Estimates, from a fitted model

The room-temperature ML-estimated bulk modulus for CdSn2 is approximately 56 gigapascals.
Input parameters for CrIn₃Ga₂N₂O₁₂: ML-estimated bulk modulus = 45.8 GPa
Hi all, just a reminder that the ML-estimated bulk modulus of PrCu4P12 is 62 GPa.
The ML-estimated polycrystalline bulk modulus of La₂Al₄O₉ (room temperature) is 150 GPa.